Values estimated by a neural network

orthorhombic H2Te2O3Cl4 (Fdd2) by ML-r²SCAN+rVV10 -> formation energy from the elements -1.01 eV/atom
Pnma BaI2(100) on Pm-3m KNiF3(100) by ML-r²SCAN+rVV10 with HSE06 band edges -> barrier height for holes going from BaI2 to KNiF3 2.10 eV
LiNb2SbO8 (C2/c) by ML-r²SCAN -> CBM effective mass 2.22 m0
CaY5Ru4 (P4/mmm) by ML-r²SCAN -> modulus of rigidity (G) 33.9 GPa
monoclinic Mo3F8 (P21/c), (Mo_F + F_Mo) defect complex, charge: 0 by ML-r²SCAN+rVV10 -> close anti-site pair energy 7.01 eV
rhombohedral Pu2Zn17 (R-3m) by ML-r²SCAN -> modulus of rigidity (G) 58 GPa
monoclinic TlSnBiP4SeS12 (P21) by ML-r²SCAN -> CBM effective mass 1.29 m0
trigonal Zr3Sn5Pb2O20 (P31m) by ML-r²SCAN+rVV10 -> formation energy from the elements -2.23 eV/atom
triclinic Ca4Y2WO8Br4 (P-1) by ML-r²SCAN+rVV10 -> modulus of rigidity (G) 28.6 GPa
rhombohedral ordered Sn0.5Ge0.5F3 (R-3), (21-34) slab, from the bulk band edges by ML-HSE06 -> valence band maximum below the vacuum level 8.36 eV
amorphous tin-germanium-tellurium-selenium (19 at.% Sn, 17 at.% Ge, 31 at.% Te and 33 at.% Se) by ML-r²SCAN (remark: a learned potential made the glass) -> static relative permittivity 26.8
orthorhombic magnesium dititanate (Cmcm) by ML-r²SCAN+U -> predicted energy gap 3.42 eV